Machine-learning estimates, not calculations

beta-Si3N4, Ti–Na defect pair (Ti_Si–Na_Si) by ML-predicted HSE06 (remark: shallow levels aren't counted) → (-/2-) thermodynamic transition level above the valence band edge 2.22 eV
4H-SiC [No. 186], F–Ta defect pair (F_i–Ta_C) by ML-predicted HSE06 (remark: shallow levels aren't counted) → (+/0) thermodynamic transition level above the valence band edge 0.87 eV
HfZrO4 [No. 7], W–Ca defect pair (W_Hf–Ca_Hf), ordered alloy by surrogate HSE06 (remark: shallow levels aren't counted) → (2+/0) thermodynamic transition level above the valence band edge 0.84 eV
zinc-blende GaAs [F-43m], Mg on Ga's site next to Ta on Ga's site by ML-HSE06 (remark: shallow levels aren't counted) → (+/0) thermodynamic transition level above the valence band edge 0.87 eV
monoclinic HfO2 [P21/c], vacancy of O next to interstitial N by ML-predicted HSE06 (remark: shallow levels aren't counted) → (3+/+) thermodynamic transition level above the valence band edge 1.59 eV
2H-MoS2, Ni–C defect pair (Ni_i–C_S) by ML-predicted HSE06 (remark: shallow levels aren't counted) → (+/0) thermodynamic transition level above the valence band edge 0.04 eV
Si-I, Cu–Bi defect pair (Cu_i–Bi_Si) by ML-HSE06 (remark: shallow levels aren't counted) → (+/0) thermodynamic transition level above the valence band edge 0.81 eV
hexagonal La2O3 [No. 164], vacancy–Zn defect pair (V_La–Zn_La) by ML-HSE06 (remark: shallow levels aren't counted) → (2-/4-) thermodynamic transition level above the valence band edge 1.82 eV
wurtzite GaN [P63mc], C on N's site next to Sr on Ga's site by ML-HSE06 (remark: shallow levels aren't counted) → (2+/0) thermodynamic transition level above the valence band edge 0.83 eV
C [Fd-3m], Pd on C's site next to interstitial Na by ML-predicted HSE06 (remark: shallow levels aren't counted) → (2+/+) thermodynamic transition level above the valence band edge 0.06 eV
anatase (TiO2), Mg–Lu defect pair (Mg_Ti–Lu_Ti) by ML-estimated HSE06 (remark: shallow levels aren't counted) → (-/3-) thermodynamic transition level above the valence band edge 1.39 eV
rutile GeO2 [No. 136], S–P defect pair (S_O–P_O) by ML-estimated HSE06 (remark: shallow levels aren't counted) → (5+/3+) thermodynamic transition level above the valence band edge 0.82 eV
monoclinic ZrO2 [P21/c], Mg on Zr's site next to Si on O's site by ML-HSE06 (remark: shallow levels aren't counted) → (4+/2+) thermodynamic transition level above the valence band edge 2.57 eV
BN [No. 216], Cu–Ta defect pair (Cu_i–Ta_B) by ML-HSE06 (remark: shallow levels aren't counted) → (2+/+) thermodynamic transition level above the valence band edge 2.8 eV
CaF2 [No. 225], Cu–Ca defect pair (Cu_i–Ca_i) by ML-estimated HSE06 (remark: shallow levels aren't counted) → (+/0) thermodynamic transition level above the valence band edge 9.23 eV
α-Al2O3, Li–Sr defect pair (Li_i–Sr_Al) by ML-predicted HSE06 (remark: shallow levels aren't counted) → (+/0) thermodynamic transition level above the valence band edge 0.89 eV